Predictions of a model fitted to DFT for possibly hypothetical materials

Formula & Space group & Method & Reflectance (650 nm) [%] \\
\hline
tetragonal Ba$_3$Zr$_4$Si$_4$ (barium zirconium silicide) & I4/mmm & ML-r²SCAN & 42.2 \\
monoclinic Y$_3$Rh$_2$Sn$_4$ intermetallic & C2/m & ML-r²SCAN & 48.8 \\